ML-r²SCAN predicts that CaLa₂Sn₁₀Pd₅ (Cmc2₁) has a predicted VBM–CBM gap of 0.00 eV. ML-r²SCAN gives KH₄C₂PO₆ (P2₁) a K_0 of 21.8 GPa. ML-r2SCAN on a learned potential's paths predicts that interstitial Ir diffusion in FeIr₃ (P4/mmm) (path: the easiest) has a diffusion energy barrier of 0.79 eV. ML-r2SCAN+rVV10 predicts that La2S11 (C2) has a predicted VBM–CBM gap of 1.64 eV. ML-r2SCAN+rVV10 gives GeTeS glass (atomic ratio Ge:Te:S = 15:78:7) (remark: a learned potential made the glass) a formation energy per atom (E_form) of 0.07 eV/atom. ML-r²SCAN gives Hf₂ZrN (R3̄m) a predicted VBM–CBM gap of 0.00 eV. ML-RPBE gives the scandium diboride (101̄1) surface (P6/mmm) a DFT-RPBE adsorption energy E_ads of O of -2.18 eV. ML-r2SCAN with hybrid band edges predicts that amorphous Al0.6Ge0.4O1.24N0.31 on GaN (remark: a learned potential made the glass; this method failed a lab check) has a conduction band discontinuity (insulator relative to the semiconductor) of 1.57 eV. ML-r²SCAN predicts that a neutral vacant Pd site in Ca₂Pd₆Ge₃ (P6̄2m) (Pd-rich limit) has a formation energy E_f of 1.19 eV. an ML model of the study of a defect (r2SCAN+rVV10, against HSE06's band edges) gives H at an interstitial site in MgHgZn₂Se₄ (I4̄2m) (remark: further charges may be stable) a ΔE_f of the defect at midgap under optimal growth conditions for its formation of 1.43 eV. ML-r²SCAN predicts that CaCu₂Ge₄Se₄S₆ (I4̄2m) has an isotopically pure average lattice thermal conductivity at 300 K (r2SCAN, BTE) of 0.72 W/m-K. ML-HSE06 gives K₅TlIn₂NHS₅ (P1) a predicted VBM–CBM gap of 2.74 eV.